Neural-network predictions.

| Crystal | Symmetry | Case | Functional | Defect formation energy [eV] |
|---|---|---|---|---|
| Cu12Sb4Te13 | Pmm2 | neutral Sb vacancy, Sb-rich | ML-r2SCAN | 0.37 |
| intermetallic PtAl | P4/mmm | neutral Al vacancy defect, aluminum chemical potential at its upper limit | ML-r2SCAN | 1.27 |
| Rb₂Cd₂TeO₆ | C2/m | neutral O vacancy defect, oxygen chemical potential at its upper limit | ML-r2SCAN | 2.95 |
| Ca₄SnGeSe₈ | P-1 | neutral Se vacancy defect, selenium chemical potential at its upper limit | ML-r2SCAN | 1.04 |
| intermetallic Pd₃Al₄ | Ia-3d | neutral Al vacancy defect, aluminum chemical potential at its upper limit | ML-r2SCAN | 1.93 |
| AgCuZnGeTe₄ | I-4 | neutral Ag vacancy defect, silver chemical potential at its upper limit | ML-r2SCAN+rVV10 | 0.17 |
| Y3Hf2N4 | C2/m | neutral Y vacancy, Y-rich | ML-r2SCAN | 3.88 |
| Ge₄As₃ | R-3m | neutral As vacancy defect, arsenic chemical potential at its upper limit | ML-r2SCAN+rVV10 | 1.39 |
| Ag₂Al₂Se₃S | C2 | neutral Ag vacancy defect, silver chemical potential at its upper limit | ML-r2SCAN+rVV10 | 0.90 |
| intermetallic CaNi₃ | R-3m | neutral Ni vacancy defect, nickel chemical potential at its upper limit | ML-r2SCAN | 0.90 |
| manganese lead carbide (Mn₂PbC) | P6₃/mmc | neutral Pb vacancy defect, lead chemical potential at its upper limit | ML-r2SCAN | 0.64 |
| cadmium zinc sulfide (CdZnS₂) | P-4m2 | neutral S vacancy defect, sulfur chemical potential at its upper limit | ML-r2SCAN | 3.02 |
| titanium gallium tin nitride (Ti₄GaSn₃N₂) | P-1 | neutral Ti vacancy defect, titanium chemical potential at its upper limit | ML-r2SCAN | 2.42 |
| intermetallic Ho₅Ga₄ | P6₃/mcm | neutral Ho vacancy defect, holmium chemical potential at its upper limit | ML-r2SCAN | 2.07 |
| intermetallic SrCu₂Al₂ | I4/mmm | neutral Al vacancy defect, aluminum chemical potential at its upper limit | ML-r2SCAN | 1.59 |
| CuIn₃P₂Te₂ | P-4m2 | neutral Cu vacancy defect, copper chemical potential at its upper limit | ML-r2SCAN+rVV10 | 0.24 |
| Ac₂Y₄Zn₈NiPt₇ | P3m1 | neutral Zn vacancy defect, zinc chemical potential at its upper limit | ML-r2SCAN | 1.10 |
| copper titanium oxide (Cu₂Ti₃O₇) | P-1 | neutral O vacancy defect, oxygen chemical potential at its upper limit | ML-r2SCAN+U | 4.72 |
| lanthanum osmium platinum carbide (LaOsPt₂C₂) | P6₃/mmc | neutral Os vacancy defect, osmium chemical potential at its upper limit | ML-r2SCAN | 1.04 |
| Sc₅As₃S | P6₃/mcm | neutral As vacancy defect, arsenic chemical potential at its upper limit | ML-r2SCAN | 4.06 |
| Te7O11N2 | P1 | neutral O vacancy, O-rich | ML-r2SCAN | 2.19 |
| chromium molybdenum oxide (Cr₂MoO₆) | Pbcn | neutral O vacancy defect, oxygen chemical potential at its upper limit | ML-r2SCAN+U | 4.07 |
| MnTcSb₂O₈ | Cmmm | neutral O vacancy defect, oxygen chemical potential at its upper limit | ML-r2SCAN | 3.28 |
| W₂Se₃S | P-6m2 | neutral S vacancy defect, sulfur chemical potential at its upper limit | ML-r2SCAN+rVV10 | 3.69 |